Surrogate-model predictions

When Nb on Hf's site next to interstitial Cu in monoclinic HfO2 (space group P21/c) is calculated with ML-estimated HSE06, the binding energy (positive if they attract) (Nb_Hf(+1) + Cu_i(+1) → Nb_Hf–Cu_i(+2)) is 0 eV. When a complex of molybdenum replacing a gallium atom and a sodium interstitial in β-Ga2O3 (space group C2/m) is calculated with ML-HSE06, the binding energy of the pair in charge state +3 is -0.7 eV. When N on O's site next to interstitial Mn in monoclinic ZrO2 is calculated with ML-HSE06, the energy lowering upon pairing, N_O(-1) + Mn_i(-1) → N_O–Mn_i(-2) is 0 eV. We ran ML-HSE06 on an extra Cr atom between lattice sites in the first coordination shell of the Cu interstitial in 4H-SiC and found that its stabilization energy of the pair in Cr_i(+2) + Cu_i(+1) → Cr_i–Cu_i(+3) is -0.46 eV.